Cs<sub>3</sub>NaTiO<sub>4</sub> (P2<sub>1</sub>/c, #14), (100) slab, from the bulk band edges; ML-r²SCAN; E<sub>vac</sub> − E<sub>VBM</sub> 3.29 eV